Estimated by a model fitted to DFT

estimated HSE predicts that a Mg_Si-Sr_Zr pair in zircon-type ZrSiO4 has an association energy (Mg_Si′′ + Sr_Zr′′ → (Mg_Si–Sr_Zr)′′′′, positive if bound) of -1.36 eV.

ML-HSE gives a Ga_C-S_C pair in 4H-silicon carbide an association energy (Fermi level at the valence band maximum, positive if bound) of -0.5 eV.

surrogate HSE gives a H_i-K_i pair in cubic yttria an association energy (Fermi level at the conduction band minimum, positive if bound) of 0.06 eV.

estimated HSE predicts that a C_Ge-Sn_Si pair in zincblende Si0.5Ge0.5 (F-43m) (long-range-ordered alloy) has an association energy (Fermi level in the middle of the gap, positive if bound) of 0.4 eV.

surrogate HSE gives an Ag_Hf-Si_Hf pair in monoclinic hafnia (P2_1/c) an association energy (Ag_Hf′′′ + Si_Hf′ → (Ag_Hf–Si_Hf)′′′′, positive if bound) of 0.28 eV.

estimated HSE predicts that a P_Si-Si_i pair in diamond cubic silicon (remark: shallow levels aren't counted) has a (-/0) CTL above the VBM of 0.83 eV.

surrogate HSE gives a B_N-Sc_B pair in h-boron nitride an association energy (neutral pair from neutral constituents, positive if bound) of 0.59 eV.

ML-predicted r²SCAN predicts that vacancy-assisted diffusion of substitutional nitrogen on sulfur sites in zinc sulphide (ZnS) (F-43m) (zinc-blende, charge state -1) has a migration barrier of 2.63 eV.

ML-estimated HSE gives a Ga_O-In_La pair in rhombohedral LAO (R-3c) (remark: shallow levels aren't counted) a (2-/-) CTL above the VBM of 4.4 eV.

ML-estimated HSE predicts that a B_Ga-O_i pair in beta-gallium(III) oxide (remark: shallow levels aren't counted) has a (2-/0) CTL below the CBM of 0.81 eV.

ML-predicted HSE gives a C_i-Mn_i pair in bixbyite indium(III) oxide an association energy (C_i× + Mn_i× → (C_i–Mn_i)×, positive if bound) of 1.4 eV.

ML-r²SCAN predicts that vacancy-assisted diffusion of substitutional carbon on nitrogen sites in silicon nitride (Si3N4) (P6_3/m) (β-phase, charge state 0) has a migration barrier of 5.04 eV.

surrogate HSE gives a Cd_Ga-Zr_In pair in IGZO (InGaZnO4) (P2/m) (long-range-ordered alloy) (remark: shallow levels aren't counted) a (0/+) CTL above the VBM of 0.37 eV.

ML-predicted r²SCAN gives arsenic hopping between interstitial positions in beryllium oxide (BeO) (P6_3mc) (wurtzite, charge state +3) a migration barrier of 2.06 eV.

surrogate HSE predicts that an I_As-O_i pair in zincblende gallium arsenide has an association energy (neutral pair from neutral constituents, positive if bound) of 0.18 eV.

estimated HSE predicts that a Cl_Ge-P_Ge pair in diamond-cubic germanium has an association energy (Fermi level at the valence band maximum, positive if bound) of 0.3 eV.